Throughout this document, values are a machine-learned model's estimates of what the named functional would produce, not calculations or measurements. Some random noise has been added.

The predicted interfacial segregation energy for interstitial chromium at an interface site in the HfN/Si (111) stack (remark: an idealized interface), using ML-estimated DFT (r2SCAN), is -0.79 eV.
Method: ML-estimated DFT (r2SCAN); property: separation energy per unit area (after relaxation, impurity kept on the side that minimizes the energy); structure: an interface holding hydrogen at a coverage of 0.20 ML between Ce (111) and Sr-terminated SrHfO₃ (101) (remark: not checked against measurements); value: 1.3 J m⁻².
If you need the work of separation (relaxed, with the impurity staying on whichever surface gives the lower energy) for the Pb (001)/Mo₂C (111) interface with 0.58 ML of chromium (remark: this method has passed no lab check, and failed one on pairs that react), ML-estimated r2SCAN+rVV10 gives 2.4 J m⁻².
With the ML-estimated hybrid DFT (HSE06) functional, the neutral-interstitial binding energy for boron at an interstitial site trapped by a vacant site bordered by two C in substitutional positions in diamond cubic Si (Fd-3m) works out to about 5.0 eV.
[ML-estimated hybrid DFT (HSE06)] The pair stabilization energy (energy saved by combining two neutral defects into a neutral complex) for the nearest-neighbour pair of the cobalt-on-W substitution and one lithium atom adsorbed on the sheet in WS₂ monolayer is 2.23 eV.
Density functional theory with ML-estimated hybrid DFT (HSE06) puts the pairing energy for neutral pair from neutral constituents (> 0 is attractive) for a C interstitial complexed with a vanadium interstitial in h-BN at 3.67 eV.
